Machine-learning estimates (not simulated directly)

Crystal; Theory; Remark; Electron barrier [eV]
a-Zr₀.₇Ta₀.₃O₂.₁₅/4H-SiC interface; ML-r2SCAN with hybrid band edges; "a learned potential made the glass; this method failed a lab check"; 0.31
amorphous Mg0.8Sc0.2O1.09N0.27 on monolayer WS2; ML-r2SCAN with hybrid band edges; "a learned potential made the glass; this method failed a lab check"; 2.48
a-Hf₀.₅Mg₀.₅O₀.₉₁N₀.₃₉/4H-SiC interface; ML-r2SCAN with hybrid band edges; "a learned potential made the glass; this method failed a lab check"; 0.14
a-Ge₀.₆Mg₀.₄O₁.₃₇N₀.₁₅/ML tungsten disulfide interface; ML-r2SCAN with hybrid band edges; "a learned potential made the glass; this method failed a lab check"; 0.90
a-DyO₀.₆N₀.₆/ML molybdenum ditelluride interface; ML-r2SCAN with hybrid band edges; "a learned potential made the glass; this method failed a lab check; 4f levels left out"; 1.71
a-AcSmO₃/ML tungsten diselenide interface; ML-r2SCAN with hybrid band edges; "a learned potential made the glass; this method failed a lab check; 4f levels left out"; 2.62
a-Sn₀.₇Al₀.₃O₁.₈₅/4H-SiC interface; ML-r2SCAN with hybrid band edges; "a learned potential made the glass; this method failed a lab check"; -1.64
a-TiO₂/3C-SiC interface; ML-r2SCAN with hybrid band edges; "a learned potential made the glass; this method failed a lab check"; 0.71
a-Ti₀.₈Y₀.₂O₁.₉/gallium arsenide interface; ML-r2SCAN with hybrid band edges; "a learned potential made the glass; this method failed a lab check"; 0.78
a-Hf₂Sc₂O₇/InAlAs₂ interface; ML-r2SCAN with hybrid band edges; "a learned potential made the glass; this method failed a lab check"; 1.87
a-Dy₂O₃/4H-SiC interface; ML-r2SCAN with hybrid band edges; "a learned potential made the glass; this method failed a lab check; 4f levels left out"; -0.31
a-Zr₀.₆Hf₀.₄O₁.₄₅N₀.₃₆/gallium nitride interface; ML-r2SCAN with hybrid band edges; "a learned potential made the glass; this method failed a lab check"; 0.95
a-FeO₀.₉₁N₀.₃₉/gallium nitride interface; ML-r2SCAN with hybrid band edges; "a learned potential made the glass; this method failed a lab check"; 0.65
a-Ta₀.₆Al₀.₄O₂.₁/silicon interface; ML-r2SCAN with hybrid band edges; "a learned potential made the glass; this method failed a lab check"; 0.85
a-Ge₀.₉Er₀.₁O₁.₉₅/indium arsenide interface; ML-r2SCAN with hybrid band edges; "a learned potential made the glass; this method failed a lab check; 4f levels left out"; 2.21
a-Hf₀.₉Zr₀.₁O₂/Ga₂AsSb interface; ML-r2SCAN with hybrid band edges; "a learned potential made the glass; this method failed a lab check"; 2.47
a-La₀.₅Si₀.₅O₁.₅N₀.₁₇/gallium nitride interface; ML-r2SCAN with hybrid band edges; "a learned potential made the glass; this method failed a lab check"; 2.53
a-Ga₀.₉Zn₀.₁O₁.₄₅/4H-SiC interface; ML-r2SCAN with hybrid band edges; "a learned potential made the glass; this method failed a lab check"; -1.11
a-Si₀.₆B₀.₄O₁.₈/gallium nitride interface; ML-r2SCAN with hybrid band edges; "a learned potential made the glass; this method failed a lab check"; 4.38
a-SiO₂/Ge₇Sn interface; ML-r2SCAN with hybrid band edges; "a learned potential made the glass; this method failed a lab check"; 4.55
amorphous GaPrO3 on GaN; ML-r2SCAN with hybrid band edges; "a learned potential made the glass; this method failed a lab check; 4f levels left out"; 1.18
amorphous Ga0.6Sc0.4O1.5 on 4H-SiC; ML-r2SCAN with hybrid band edges; "a learned potential made the glass; this method failed a lab check"; -0.19
a-Al₀.₇Zr₀.₃O₁.₂N₀.₃/SiGe₃ interface; ML-r2SCAN with hybrid band edges; "a learned potential made the glass; this method failed a lab check"; 1.87
a-Tm₀.₉Ba₀.₁O₁.₄₅/gallium nitride interface; ML-r2SCAN with hybrid band edges; "a learned potential made the glass; this method failed a lab check; 4f levels left out"; 1.48
a-Hf₀.₈Mg₀.₂O₁.₁N₀.₄₇/4H-SiC interface; ML-r2SCAN with hybrid band edges; "a learned potential made the glass; this method failed a lab check"; 0.22
a-Hf₀.₇Nd₀.₃O₁.₈₅/gallium nitride interface; ML-r2SCAN with hybrid band edges; "a learned potential made the glass; this method failed a lab check; 4f levels left out"; 1.79
amorphous Ga0.6Al0.4O1.5 on InP; ML-r2SCAN with hybrid band edges; "a learned potential made the glass; this method failed a lab check"; 1.21
a-Sm₀.₇Ti₀.₃O₁.₆₅/gallium nitride interface; ML-r2SCAN with hybrid band edges; "a learned potential made the glass; this method failed a lab check; 4f levels left out"; 1.38
a-As₀.₈La₀.₂O₂.₃/gallium nitride interface; ML-r2SCAN with hybrid band edges; "a learned potential made the glass; this method failed a lab check"; 1.71
a-Al₀.₉Ti₀.₁O₁.₅₅/gallium nitride interface; ML-r2SCAN with hybrid band edges; "a learned potential made the glass; this method failed a lab check"; 2.20
amorphous Ga0.9Ca0.1O1.45 on monolayer MoS2; ML-r2SCAN with hybrid band edges; "a learned potential made the glass; this method failed a lab check"; 0.59
amorphous BaMgO2 on monolayer WS2; ML-r2SCAN with hybrid band edges; "a learned potential made the glass; this method failed a lab check"; 3.05